Surrogate-model predictions

1. Mo₂B(001) [I4/mcm]/KTaO₃(100) [Pm3̄m]: estimated r2SCAN+rVV10 (remark: this method failed a lab check: work of separation) work of separation 1 J/m²
2. Ni₂Ge(100) [Pnma]/Ta(110) [Im3̄m]: estimated r2SCAN+rVV10 work of separation 4.13 J/m²
3. TaNi₂(110) [I4/mmm]/Na₂O(110) [Fm3̄m]: estimated r2SCAN+rVV10 (remark: this method failed a lab check: work of separation) work of separation 2.18 J/m²
4. ZrIr₃(111) [Pm3̄m]/Ti(101̄0) [P6₃/mmc]: estimated r2SCAN+rVV10 work of separation 5.24 J/m²
5. ZnTe(110) [F4̄3m]/Ag₂SeO₄(011) [Fddd]: estimated r2SCAN+rVV10 work of separation 0.76 J/m²
6. HoTl(111) [Pm3̄m]/NdCd(110) [Pm3̄m]: estimated r2SCAN+rVV10 work of separation 1.92 J/m²
7. Sr₃P₂O₈(0001) [R3̄m]/KPrTe₂(0001) [R3̄m]: estimated r2SCAN+rVV10 work of separation 0.53 J/m²
8. Pm-3m VIr3(110) on P-31m BaSb2O6(10-11): estimated r2SCAN+rVV10 (remark: this method failed a lab check: work of separation) work of separation 2.54 J/m²
9. V(110)/polar orthorhombic hafnia-structured HfO₂(110) stack: estimated r2SCAN+rVV10 (remark: this method failed a lab check: a work of adhesion's change between two substrates) work of separation 2.58 J/m²
10. ZnF₂(100) [P4₂/mnm]/BP(110) [F4̄3m]: estimated r2SCAN+rVV10 work of separation 2.64 J/m²
11. ScGe(010) [Cmcm]/HgCdO₂(111̄) [C2/m]: estimated r2SCAN+rVV10 (remark: this method failed a lab check: work of separation) work of separation 2.61 J/m²
12. TaGe₂(101̄0) [P6₂22]/RuSi(100) [P2₁3]: estimated r2SCAN+rVV10 (remark: this method failed a lab check: work of separation) work of separation 3.36 J/m²